Crystal, Symmetry, Theory, Static k value
MnNa₂GeF₆, No. 146, ML-PBEsol+U, 12.3
RhDySe₂Cl₂O₆, No. 6, ML-r²SCANh, 8.4
RaAlSiH, P3m1, ML-r²SCAN, 18.3
BiSbSe₃, No. 62, ML-r²SCAN and r²SCAN+rVV10, 59.3